Predictions of a model fitted to DFT for materials that may not exist

We ran ML-r2SCAN on Th₃P₄ in I4̄3d, No. 220 and found that its maximum longitudinal piezoelectric modulus e is 0.5 C/m².

When Tl3PO4 in P3m1 is calculated with ML-r2SCAN, the elastic constant C33 is 33 GPa.

When the YB₂ (112̄0) (P6/mmm)/BaZrO₃ (110) (Pm3̄m) interface is calculated with ML-r2SCAN+rVV10, the interfacial dipole energy is 0.2 eV.

We ran ML-r2SCAN on Zn₁₅In₂Sr₂ in R3̄m, No. 166 and found that its ρ0λ product is 22 ×10⁻¹⁶ Ω m².